Properties predicted by machine learning for materials that may not exist (not simulated directly).

Crystal	Space group	System	Functional	Remark	Result
rhombohedral Cl6CsIrTl2	R3	-	ML-HSE06	-	predicted bandgap 3.44 eV
cubic Cu2Sc3Zr	Fd-3m	(110) slab	ML-r²SCAN+rVV10	-	E_surf 1.67 J m⁻²
amorphous germanium-silicon-selenium-sulfur (28 at.% Ge, 9 at.% Si, 27 at.% Se and 36 at.% S)	-	-	ML-r²SCAN+rVV10	a learned potential made the glass	material density 3.34 g/cm^3
orthorhombic KC4O3N2H4Br	Cmc2_1	-	ML-r2SCAN	-	static k value 4.76
orthorhombic AuBaCaSi3	Fmmm	-	ML-r2SCAN	-	predicted bandgap 0.00 eV
Sr3Mn deposited on amorphous Al2O3	-	-	ML-r2SCAN	a learned potential made the glass; this method failed a lab check	gate electrode EWF 3.29 eV
triclinic Cl4TcTl	P-1	-	ML-r²SCAN+rVV10	-	formation energy per atom -1.09 eV atom⁻¹
GaN/CdO interface, coherently strained to (10−10)-oriented GaN	-	-	ML-HSE06+SOC	this method failed a lab check	band offset CBM(CdO) − CBM(GaN) -1.40 eV
amorphous Y2O3/1L WSe2 interface	-	-	ML-r²SCAN with hybrid band edges	a learned potential made the glass; this method failed a lab check	conduction band discontinuity (Y2O3 minus WSe2) 2.63 eV
monoclinic Nb3S4Ti2	C2/m	(100) slab	ML-r2SCAN	-	E_ads(H) from r2SCAN -0.59 eV
tetragonal Bi3O2S3	I4/mmm	Li in an interstitial position	an ML model of the study of a defect (r²SCAN+rVV10, against HSE06's band edges)	further charges may be stable	mid-gap defect formation energy in the most favourable chemical-potential limit 1.14 eV
tetragonal AuO4Pb2	I4/mmm	(001) slab	ML-r2SCAN	-	E_surf 0.34 J m⁻²
tetragonal PdHg(110) deposited on tetragonal ZnSnSb2(110)	-	-	ML-r²SCAN+rVV10 with HSE06 band edges	this method failed a lab check	n-type SBH 0.25 eV
Ag	Fm-3m	dilute As solute	ML-r2SCAN	-	heat of solution with respect to the pure elemental solute 0.39 eV
tetragonal SiTi3	P4_2/n	(100) slab	ML-r2SCAN	-	E_surf 2.15 J m⁻²
amorphous tungsten-arsenic-tellurium (24 at.% W, 30 at.% As and 46 at.% Te)	-	-	ML-r2SCAN	a learned potential made the glass	static dielectric constant ε_0 19.6
Ta	Im-3m	dilute Ti solute	ML-r2SCAN	-	heat of solution with respect to the pure elemental solute 0.30 eV
orthorhombic ordered LaCrTe0.75Se2.25	Ibam	pair of Cr_La and La_Cr antisite defects, charge: 0	ML-r2SCAN	-	formation energy of a close antisite pair 2.84 eV
cubic AlPtRuZn	F-43m	(110) slab	ML-r²SCAN+rVV10	-	work function Φ 4.94 eV
orthorhombic MoSiZr	Pnma	(114) slab	ML-r2SCAN	-	E_surf 2.45 J m⁻²
rhombohedral GeO4Zn2	R-3	Zn diffusion via vacancies, ion charge: 2, path: the easiest	ML-r²SCAN on a learned potential's paths	-	migration barrier 0.71 eV
amorphous Zr62Zn22Nb16 oxide	-	-	ML-r²SCAN+rVV10	a learned potential made the glass	material density 5.43 g/cm^3
MgRh/GaN(10-10) interface	-	-	ML-r2SCAN	-	interfacial energy γ 1.32 J m⁻²
triclinic CuMnP2	P-1	-	ML-HSE06	-	predicted bandgap 0.00 eV